Estimates for ideal, clean interfaces

Crystal; Method; Remark; Interfacial work of separation [J/m²]
film of body-centered tetragonal In(101) on hexagonal Tc(0001); estimated r2SCAN+rVV10; -; 2.85
film of cubic KMnF₃(100) on orthorhombic Sr₃Sn₂O₇(100); estimated r2SCAN+rVV10; -; 2.14
film of trigonal Ti₆O(0001) on rhombohedral Bi(0001); estimated r2SCAN+rVV10; -; 1.83
Rh(111)/TiO₂(101) (anatase type) interface; estimated r2SCAN+rVV10; this method failed a lab check: a work of adhesion's change between two substrates; 1.2
Ta(110)/B-ended CuAl2-structured Mo₂B(001) interface; estimated r2SCAN+rVV10; this method has passed no lab check, and failed one on pairs that react; 5.58
film of C15 ZrW₂(110) on orthorhombic Ir₂Si(100); estimated r2SCAN+rVV10; -; 6.21
film of B2 VTc(111) on hexagonal WSe₂(0001); estimated r2SCAN+rVV10; this method failed a lab check: work of separation; 1.2
Sr(001) on MoO2(100) (tugarinovite structure); estimated r2SCAN+rVV10; this method has passed no lab check, and failed one on pairs that react; 1.96
film of tetragonal CdSnAs₂(100) on tetragonal AlInAs₂(001) [zincblende (100)]; estimated r2SCAN+rVV10; -; 0.56
film of monoclinic ZrSe₃(001) on cubic PbTe(100); estimated r2SCAN+rVV10; -; 0.33
Na(110) on Mo2C(111) (ζ-Fe2N structure); estimated r2SCAN+rVV10; this method has passed no lab check, and failed one on pairs that react; 1.43
Pnma SrNbO3(010) on P-3m1 Ba3MgNb2O9(01-11); estimated r2SCAN+rVV10; this method failed a lab check: work of separation; 2.96
Au(111)/FeB-structured TiSi(110) interface; estimated r2SCAN+rVV10; this method has passed no lab check, and failed one on pairs that react; 2.5
P4/mmm FePt(001) on Pbcn Rh2S3(100); estimated r2SCAN+rVV10; this method failed a lab check: work of separation; 2.89
film of hexagonal Mo₂GaC(0001) on orthorhombic MgB₄(001); estimated r2SCAN+rVV10; this method failed a lab check: work of separation; 5.32
Pm-3m YZn(111) on Pnma MoGe2(001); estimated r2SCAN+rVV10; -; 2.98
P6/mmm YSi2(11-20) on P4mm PbTiO3(100); estimated r2SCAN+rVV10; this method failed a lab check: work of separation; 1.53
film of orthorhombic HfSi(001) on tetragonal TaO₂(110); estimated r2SCAN+rVV10; -; 2.06
film of C15 HfMo₂(111) on cubic CdTe(111)B; estimated r2SCAN+rVV10; this method failed a lab check: work of separation; 2.6
film of cubic AuZn(111) on cubic PtAl(111); estimated r2SCAN+rVV10; -; 2.89
film of rhombohedral MoB₂(011̄2) on tetragonal WSi₂(110); estimated r2SCAN+rVV10; -; 3.6
film of cubic LiZn(100) on fcc Al(100); estimated r2SCAN+rVV10; -; 1.69
film of cubic SrMg(110) on tetragonal CuInSe₂(110); estimated r2SCAN+rVV10; this method failed a lab check: work of separation; 1.65
film of cubic FeNi₃(100) on orthorhombic Y₄C₅(110); estimated r2SCAN+rVV10; -; 3.33
film of SiC(110) (F4̄3m) on antiperovskite Na₃OCl(100); estimated r2SCAN+rVV10; -; 2.54
P43212 ZnP2(001) on Pca21 ZrO2(100); estimated r2SCAN+rVV10; -; 0.93
film of β-Mo₂N(001) on cubic LaS(100); estimated r2SCAN+rVV10; -; 1.71
film of hexagonal LaCu₂(0001) on orthorhombic Au₂O₃(110); estimated r2SCAN+rVV10; this method failed a lab check: work of separation; 6.46
film of cubic Laves phase PrPt₂(110) on cubic Cu₃Au(100); estimated r2SCAN+rVV10; -; 3.08
film of cubic YNiBi(110) on cubic CdSe(110); estimated r2SCAN+rVV10; -; 1.58
film of hexagonal InN(112̄0) on anti-Ruddlesden-Popper Ca₄P₂O(101); estimated r2SCAN+rVV10; -; 1.64
film of tetragonal FePt(001) on hexagonal WS₂(0001); estimated r2SCAN+rVV10; this method failed a lab check: work of separation; 1.61